| Crystal | Symmetry | Case | Theory | Remark | Result |
|---|---|---|---|---|---|
| Ca5ZnN4 | Pmmn | - | ML-DFT-r2SCAN | - | electronic permittivity 5.65 |
| C2H4BrN3 | P2_1/c | - | ML-DFT-HSE06 | - | electronic permittivity 2.83 |
| a-Si0.87Zr0.13O0.938N0.708 | - | - | ML-r2SCAN+rVV10 | a learned potential made the glass | formation energy -2.13 eV/atom |
| InAs0.625P0.375–CdS0.6875Te0.3125 heterointerface, (110) orientation, at the in-plane lattice constant of InP | - | - | ML-HSE06+SOC | this method failed a lab check | hole barrier from the first layer into the second 0.45 eV |
| Zn9Ga6Co3Re | R-3m | (11-23) surface | ML-DFT-r2SCAN | - | work function 4.38 eV |
| Ca3Cr4InAs3PbO16 | P4_322 | - | ML-r2SCAN+U | - | shear modulus 70 GPa |
| Al0.1875Ga0.8125Sb/InAs0.6875P0.3125 on InAs(001) | - | - | ML-HSE06+SOC | this method failed a lab check | electron barrier from the first layer into the second -0.91 eV |
| Zn8Se3S5 | I-43m | Zn–Se exchange defect, charge: 0 | ML-r2SCAN+rVV10 | - | energy to exchange two nearby atoms 6.07 eV |